Estimates from a network trained on simulations for real and hypothetical materials (not calculations)

| crystal | space group | system | theory | formation energy [eV] |
|---|---|---|---|---|
| Bi2AuN | Cmcm | neutral Bi vacancy, Bi-rich | ML-r²SCAN | 0.5 |
| B2 P1 S3 | Cm, no. 8 | Vac_P^{0}, under phosphorus-rich conditions | ML-r²SCAN+rVV10 | 2.2 |